Rough figures, taken from calculations and perturbed at random

crystal & space group & case & method & remark & E$_{bind}$ (E$_F$ at the CBM, isolated defects minus complex) [eV] \\
\hline
HfO2 & Pca21 & N on O's site next to Ti on Hf's site & approximate HSE06 hybrid DFT & some electrons of N_O–Ti_Hf(-6) may be the host's own; N_O–Ti_Hf(-6) may not be converged & -0.47 \\